At the ML-r²SCAN level, monoclinic ordered ZnSiAs0.5P1.5 (C2, #5) shows an optical birefringence of 0.022.
At the ML-r²SCAN level, a neutral vacancy on the Y sublattice in tetragonal Ag3YSe4 (I-42m, #121) (Y-rich regime) shows an unrelaxed formation energy E_f of 7.7 eV.
According to ML-r2SCAN+rVV10, Ni(001) on a Ti2N(111) (anti-rutile type) substrate (remark: this method failed a lab check) has a work of adhesion (limited to the metal's work of cohesion) of 3.80 J/m2.
According to ML-r²SCAN, TiW3Mn4 (Im-3m) has a CIE 1976 lightness of 82.8.
At the ML-r2SCAN+rVV10 level, Cr3Si(100) covered by ThGe(100) shows a contact potential difference of -0.31 eV.
At the ML-r²SCAN level, trigonal Y3As2Se (P-3m1, #164) shows a reflectivity at the bottom of the spectral dip of 13.7 %.
According to ML-r2SCAN+rVV10, ZnHg7MoP15 (Cm) has a cohesive energy of the solid of 2.66 eV/atom.
At the ML-r²SCAN level, monoclinic FeSi3 (P2_1/m, #11) shows an elastic modulus c66 of 122.6 GPa.